A fitted model's guesses (not simulated directly)

[ML-r2SCAN] triclinic Ba₃S₇Sb₂ [#2], neutral vacancy on the sulfur sublattice (VS), S-rich: energy of formation = 0.7 eV